Te8Os4B (Fd-3m) by ML-r2SCAN meta-GGA -> isochoric specific heat at 298 K 0.167 J/(g K)
InZn2AlN2O2 (Pma2) by ML-r2SCAN meta-GGA -> isochoric specific heat at 298 K 0.449 J/(g K)
SnMgAg2S4 (I-42m) by ML-r2SCAN+rVV10 -> isochoric specific heat at 298 K 0.376 J/(g K)
CrAg3F8 (R-3) by ML-r2SCAN+U -> isochoric specific heat at 298 K 0.496 J/(g K)
SnZnMgO4 (P4122) by ML-r2SCAN meta-GGA -> isochoric specific heat at 298 K 0.485 J/(g K)
Si3Ag8GeSe12 (P1) by ML-r2SCAN meta-GGA -> isochoric specific heat at 298 K 0.286 J/(g K)
NdSeO2 (C2/c) by ML-r2SCAN meta-GGA -> isochoric specific heat at 298 K 0.338 J/(g K)
Mn3YK2Si3 (R-3) by ML-r2SCAN meta-GGA -> isochoric specific heat at 298 K 0.505 J/(g K)
InGe (P213) by ML-r2SCAN meta-GGA -> isochoric specific heat at 298 K 0.257 J/(g K)
OsMgO4 (Pnc2) by ML-r2SCAN meta-GGA -> isochoric specific heat at 298 K 0.395 J/(g K)
Au2PdMg (I-4m2) by ML-r2SCAN meta-GGA -> isochoric specific heat at 298 K 0.182 J/(g K)
CaCsF3 (Pm-3m) by ML-r2SCAN meta-GGA -> isochoric specific heat at 298 K 0.494 J/(g K)
Co5DyP3 (Pnma) by ML-r2SCAN meta-GGA -> isochoric specific heat at 298 K 0.355 J/(g K)
Zn4Ho8Ca5O21 (I4/m) by ML-r2SCAN meta-GGA -> isochoric specific heat at 298 K 0.368 J/(g K)
ScLa7Sr7SiO21 (I-4) by ML-r2SCAN meta-GGA -> isochoric specific heat at 298 K 0.388 J/(g K)
Ti3WSe8 (P2/c) by ML-r2SCAN+rVV10 -> isochoric specific heat at 298 K 0.294 J/(g K)